Predictions of a model fitted to DFT for real and hypothetical materials (not simulated directly).

Ti3Cu4/GaN (10-10) interface
functional: ML-r²SCAN with HSE06 band edges
remark: this method failed a lab check
Schottky barrier Φn: 0.6 eV

K3PuSi2O7 (space group Cmcm, orthorhombic)
functional: ML-r²SCAN
formation energy: -2.8 eV/atom

Ag2ZnSiTe3Se (space group Cm, monoclinic), V_Ag^0 defect, Ag-rich
functional: ML-r²SCAN+rVV10
E_form: 0.0 eV

MnIn2 (space group Fddd, orthorhombic), (010) surface
functional: ML-r²SCAN
γ_surf: 0.7 J/m2

Zr3Si7O20 (space group Cmmm, orthorhombic)
functional: ML-r²SCANh
static dielectric constant ε0: 10

FeScTaO5 (space group Cmc21, orthorhombic), (023) surface
functional: ML-r²SCAN+U+rVV10
ionization energy: 4.9 eV

junction between In0.8125Al0.1875As0.875P0.125 and InP, (001) orientation, at the in-plane lattice constant of InP
functional: ML-HSE06+SOC
remark: this method failed a lab check
CBO (InP − In0.8125Al0.1875As0.875P0.125): 0.2 eV

amorphous Si64Ca18Y18 oxynitride with 39% N
functional: ML-r²SCAN with HSE06's shift
remark: a learned potential made the glass; this method failed a lab check
estimated Tauc band gap: 4.9 eV

Y3Ag3Sb4 (space group I-43d, cubic), V_Y defect
functional: ML-r²SCAN with HSE06 band edges
remark: further charges may be stable
(0/-) defect level above the top of the valence band: 0.0 eV

Na2W2O7 (sodium ditungstate) (space group P-1, triclinic)
functional: ML-HSE
estimated electronic band gap: 5.0 eV

glassy (HfO2)0.525(Y2O3)0.25(TiO2)0.225
functional: ML-r²SCAN
remark: a learned potential made the glass
dielectric constant κ (static): 21

Sc2V3O8 (space group Cmc21, orthorhombic)
functional: ML-r²SCAN
me*: 10 m0

Pm-3m NbO(100) on I-4 ZnGa2Se4(100)
functional: ML-r²SCAN+rVV10
remark: this method failed a lab check
work of separation: 1.8 J/m2

Ti (0001)/orthorhombic perovskite-type YAlO3 (100) stack
functional: ML-r²SCAN+rVV10
remark: this method failed a lab check
work of separation: 2.4 J/m2

PdAu3 (space group Pm-3m, cubic), (111) surface
functional: ML-r²SCAN
r²SCAN ΔE_ads(S): -0.6 eV

RhIn/GaN (10-10) interface
functional: ML-r²SCAN
interface energy per unit area: 1.6 J/m2

Ir2Sb3As3 (space group R-3, rhombohedral), Te_Sb defect
functional: ML-HSE
remark: further charges may be stable
(+/0) defect level above the top of the valence band: 0.8 eV

glassy Ge60C40 (2.555 g/cc)
functional: ML-r²SCAN
remark: a learned potential made the glass
dielectric constant κ (static): 19

amorphous Zr41La30Al29 oxide
functional: ML-r²SCAN
remark: a learned potential made the glass
dielectric constant κ (static): 20

Bi2SbSe4 (space group C2/c)
functional: ML-r²SCAN+rVV10
remark: without LO-TO splitting
highest Γ-point phonon frequency: 185 1/cm

Sr2HfNi10Ge10 (space group I4mm, tetragonal)
functional: ML-r²SCAN
remark: without LO-TO splitting
highest Γ-point phonon frequency: 293 1/cm

YCu2Sb2O4P2 (space group Amm2)
functional: ML-r²SCAN+rVV10
plasma energy ħω_p: 2.9 eV

MgAs4 (space group P21/c, monoclinic)
functional: ML-r²SCAN
G: 30 GPa

Fm-3m KI(110) on Cmc21 BaMgF4(010)
functional: ML-r²SCAN+rVV10 with HSE06 band edges
VBO (KI − BaMgF4): 4.1 eV